Crystal & Space group & System & Method & Result \\
\hline
Mg$_2$Ni$_3$O$_8$ & No. 12 & Co incorporated on the Ni sublattice (Co$_\text{Ni}$) & ML-r²SCAN, against HSE06's band edges & trap depth of the deepest defect level, relative to the nearest band edge 0.94 eV \\
Na$_2$ZrTeO$_6$ & No. 146 & - & ML-HSE & real part of the refractive index 1.78 \\
Y$_2$ZnAuIn$_4$ & No. 38 & - & ML-r²SCAN & ⟨ε$_2$^inter⟩ (800–2500 nm) 42.4 \\
Ir$_3$Mn & No. 59 & neutral vacancy on the Ir sublattice (V$_\text{Ir}$), at the Ir-rich extreme & ML-r²SCAN & change in total magnetization 0.47 Bohr magnetons \\
NiAu2Cu & P4/mmm & - & ML-r²SCAN & modulus of the electron spin polarization P(E$_F$) 2.7 % \\
CsScS3 & P21/c & at 300 K & ML-r²SCAN+rVV10 & phonon thermal conductivity parallel to c 0.82 W/(m·K) \\
Ho$_3$Se$_2$SCl$_3$ & No. 62 & at T = 300 K & ML-r²SCAN & phonon frequency at which cumulative κ$_{lat}$ reaches 90% of the total 129 cm^-1 \\
TiMo$_5$Si$_2$ & No. 115 & - & ML-r²SCAN & Young's modulus 353 GPa \\
TbSb$_3$S$_6$ & No. 11 & - & ML-r²SCAN+rVV10 & electron effective mass along the c axis 1.55 m_0 \\
LiBiBr4 & C2/m & - & ML-r²SCAN shifted to the HSE06 gap+SOC & refractive index in the long-wavelength limit 2.25 \\
Mg$_2$Si$_2$SbP$_3$ & No. 5 & - & ML-r²SCAN & volume 22.9 A^3/atom \\
Au$_2$Zn$_2$Sn & No. 139 & - & ML-r²SCAN & P-wave velocity V$_P$ 3.21 km/s \\
Mg$_3$Ga$_2$In & No. 72 & - & ML-r²SCAN & plasma frequency along the direction where it is highest 6.06 eV \\
GaSb/AlAs$_{0.25}$Sb$_{0.75}$ interface, strained to GaSb (110) & - & - & ML-HSE06+SOC & estimated band gap of GaSb 0.59 eV \\
Sr$_2$Pd$_4$AuP$_3$ & No. 115 & - & ML-r²SCAN & unscreened plasma energy of the conduction electrons 4.21 eV \\
Pd4BiTe & Imma & - & ML-r²SCAN & volume-normalized absorption cross section of a small nanosphere in water (700–1350 nm) 5.40 μm²/μm³ \\